ML-r2SCAN meta-GGA gives BNi8PbU (space group Pm) a bulk modulus B of 170 GPa.

ML-r2SCAN meta-GGA gives GeLu3NiS7 (space group P1) a bulk modulus B of 61 GPa.

ML-r2SCAN meta-GGA gives Cu4IrNiSi4Y5 (space group P-6m2) a bulk modulus B of 107 GPa.

ML-r2SCAN meta-GGA gives La3Y2Pd2 (space group C2/m) a bulk modulus B of 43 GPa.

ML-r2SCAN meta-GGA gives AuBMg2Ni12Zn5 (space group Imma) a bulk modulus B of 161 GPa.

ML-r2SCAN meta-GGA gives GeS5Sc6 (space group C2/m) a bulk modulus B of 100 GPa.

ML-r2SCAN meta-GGA gives AlFe2Si4Ti (space group Imm2) a bulk modulus B of 159 GPa.

ML-r2SCAN meta-GGA gives Hf6MnSn2 (space group P-62m) a bulk modulus B of 115 GPa.

ML-r2SCAN meta-GGA gives Ta2TiZn (space group P42/mmc) a bulk modulus B of 162 GPa.

ML-r2SCAN+U gives LiBaV2Si4O12 (space group P21/m) a bulk modulus B of 93 GPa.

ML-r2SCAN meta-GGA predicts that Cu2SiV8 (space group C2/m) has a bulk modulus B of 162 GPa.

ML-r2SCAN meta-GGA predicts that C4Hf8NbS4Se2 (space group P2/m) has a bulk modulus B of 140 GPa.